MnPtIn in F4̄3m was studied in ML-DFT-r2SCAN, where its v_F,rms equals 7.69 ×10⁵ m/s.